ML estimates for materials that may not exist (not first-principles results).

[ML-r2SCAN+rVV10 with HSE06 band edges] tetragonal SrTiN2(001)/hexagonal CdS(10-10): valence offset (film less substrate) = 0.98 eV
[ML-r2SCAN+rVV10 with HSE06 band edges] rhombohedral CaCO3(10-14)/rhombohedral IrF3(10-14): valence offset (film less substrate) = -1.59 eV
[ML-r2SCAN+rVV10 with HSE06 band edges] α-Li3N(10-10)/tetragonal CsN3(101): valence offset (film less substrate) = 3.40 eV
[ML-r2SCAN+rVV10 with HSE06 band edges] cubic BP(110)/orthorhombic Rb2ZnCl4(010): valence offset (film less substrate) = 2.96 eV
[ML-r2SCAN+rVV10 with HSE06 band edges] cubic GaN(111)A/trigonal Ag2BaS2(10-11): valence offset (film less substrate) = -0.37 eV
[ML-r2SCAN+rVV10 with HSE06 band edges] rock-salt TbN(100)/tetragonal SrO2(001) (remark: 4f levels left out): valence offset (film less substrate) = 2.40 eV
[ML-r2SCAN+rVV10 with HSE06 band edges] cubic BaO(100)/cubic SrTe(100): valence offset (film less substrate) = -1.17 eV
[ML-r2SCAN+rVV10 with HSE06 band edges] rhombohedral MgTiO3(10-14)/monoclinic HfS3(001): valence offset (film less substrate) = -1.47 eV